Surrogate-model predictions

crystal	symmetry	case	theory	result
HfZrO4	Pc	yttrium substitutional on hafnium neighboring a chromium interstitial defect (Y_Hf–Cr_i), ordered alloy	surrogate HSE	association energy (> 0 is attractive) for (Y_Hf–Cr_i) (q = +1) from Y_Hf (q = -1) + Cr_i (q = +2) 0.53 eV
α-Al2O3	R-3c	As on O's site next to W on Al's site	surrogate HSE	association energy (> 0 is attractive) for (As_O–W_Al) (q = +6) from As_O (q = +3) + W_Al (q = +3) -2.08 eV
2H-WSe2	-	hafnium substitutional on tungsten neighboring a copper interstitial defect (Hf_W–Cu_i)	ML-estimated HSE	association energy (> 0 is attractive) for neutral pair from neutral constituents 1.74 eV
alpha-SnO	-	phosphorus substitutional on oxygen neighboring a zirconium substitutional on tin (P_O–Zr_Sn)	estimated HSE	association energy (> 0 is attractive) for neutral pair from neutral constituents 0.29 eV